A fitted model's guesses for possibly hypothetical materials (not calculations).

## Mn<sub>2</sub>SbF<sub>7</sub> (Pccm)
ML-r2SCAN+U shifted to the HSE06 gap results
Abbe number V<sub>d</sub>: 43.9

## La<sub>5</sub>BiN<sub>4</sub> (R-3m)
ML-DFT-r2SCAN results
reflectance at a wavelength of 450 nm: 26.7 %

## BaSbF5 (P21/c)
ML-DFT-r2SCAN results
energy separation to the next conduction band: 0.08 eV

## NiRh<sub>2</sub>SnO<sub>6</sub> (R3), T = 300 K
ML-DFT-r2SCAN results
median mean free path (MFP) of heat-conducting phonons: 138 nm